an ML model of the study of adsorption in HSE06 (starting from r2SCAN+rVV10's structures) gives a (201) slab of Ir5 Pd1 V2 (space group Pbam) an adsorption energy of S by HSE06 of -2.55 eV.